# Predictions of a model fitted to DFT

| Formula | Symmetry | System | Method | Result |
|---|---|---|---|---|
| CsInCoPd3Se6 | I4/mcm, No. 140 | - | ML-r2SCAN+rVV10 | isotope-pure κ_ph at T = 300 K, averaged over directions (BTE, r2SCAN) 1.62 W m-1 K-1 |
| ZrP2Se6 | R3, No. 146 | at 300 K | ML-r²SCAN | isotopically pure lattice thermal conductivity 2.16 W m-1 K-1 |
| AgMg2GaTe4 | I-42m, No. 121 | - | ML-r2SCAN+rVV10 | isotope-pure κ_ph at T = 300 K, averaged over directions (BTE, r2SCAN) 2.70 W m-1 K-1 |
| NiCa3O4 | P63mc | temperature: 300 | ML-r²SCAN | isotope-pure κ_ph at T = 300 K, averaged over directions (BTE, r2SCAN) 6.8 W m-1 K-1 |
| Se2InPN4 | Pmc21, No. 26 | at 300 K | ML-r²SCAN | isotopically pure lattice thermal conductivity 5.7 W m-1 K-1 |
| CaB2O8 | C2/c, No. 15 | temperature: 300 | ML-r²SCAN | isotope-pure κ_ph at T = 300 K, averaged over directions (BTE, r2SCAN) 3.07 W m-1 K-1 |
| BaLaYTe4 | P63mc, No. 186 | at 300 K | ML-r2SCAN+rVV10 | isotopically pure lattice thermal conductivity 0.98 W m-1 K-1 |
| MgGa2SiN4 | I-42m, No. 121 | temperature: 300 | ML-r2SCAN+rVV10 | isotope-pure κ_ph at T = 300 K, averaged over directions (BTE, r2SCAN) 98 W m-1 K-1 |
| CaAl4P4Se | R3m | at 300 K | ML-r²SCAN | isotopically pure lattice thermal conductivity 20.6 W m-1 K-1 |
| DyRuO4 | C2/c, No. 15 | at 300 K | ML-r²SCAN | isotopically pure lattice thermal conductivity 7.3 W m-1 K-1 |
| Ba5Al6O14 | Cmc21 | - | ML-r²SCAN | isotope-pure κ_ph at T = 300 K, averaged over directions (BTE, r2SCAN) 2.59 W m-1 K-1 |
| C2H4N4 | Cc, No. 9 | - | ML-r²SCAN | isotope-pure κ_ph at T = 300 K, averaged over directions (BTE, r2SCAN) 2.53 W m-1 K-1 |
| MgHg2Se2S | Cmc21 | - | ML-r²SCAN | isotope-pure κ_ph at T = 300 K, averaged over directions (BTE, r2SCAN) 0.52 W m-1 K-1 |
| Mg5Zn4O9 | Cmc21, No. 36 | at 300 K | ML-r²SCAN | isotopically pure lattice thermal conductivity 21.6 W m-1 K-1 |
| In7AlSb8 | F-43m, No. 216 | - | ML-r²SCAN | isotope-pure κ_ph at T = 300 K, averaged over directions (BTE, r2SCAN) 11.6 W m-1 K-1 |
| Y2MgS4 | Fd-3m | at 300 K | ML-r2SCAN+rVV10 | isotopically pure lattice thermal conductivity 8.6 W m-1 K-1 |
| SnGeSe2 | Cm, No. 8 | - | ML-r²SCAN | isotope-pure κ_ph at T = 300 K, averaged over directions (BTE, r2SCAN) 1.65 W m-1 K-1 |
| colquiriite-type LiCaCrF6 | - | at 300 K | ML-r2SCAN+U | isotopically pure lattice thermal conductivity 4.1 W m-1 K-1 |
| Hg2Cd2ZnTe5 | I-4m2, No. 119 | - | ML-r2SCAN+rVV10 | isotope-pure κ_ph at T = 300 K, averaged over directions (BTE, r2SCAN) 0.76 W m-1 K-1 |
| Pb15MnS48 | P1 | temperature: 300 | ML-r2SCAN+rVV10 | isotope-pure κ_ph at T = 300 K, averaged over directions (BTE, r2SCAN) 0.62 W m-1 K-1 |
| TbVO4 | I41/amd | at 300 K | ML-r²SCAN | isotopically pure lattice thermal conductivity 8.7 W m-1 K-1 |
| MoAs2Te2 | P3m1, No. 156 | temperature: 300 | ML-r²SCAN | isotope-pure κ_ph at T = 300 K, averaged over directions (BTE, r2SCAN) 13.5 W m-1 K-1 |
| Pb2SeS | C2/m, No. 12 | at 300 K | ML-r2SCAN+rVV10 | isotopically pure lattice thermal conductivity 1.18 W m-1 K-1 |
| AuGaSiS4 | I-4, No. 82 | at 300 K | ML-r²SCAN | isotopically pure lattice thermal conductivity 1.23 W m-1 K-1 |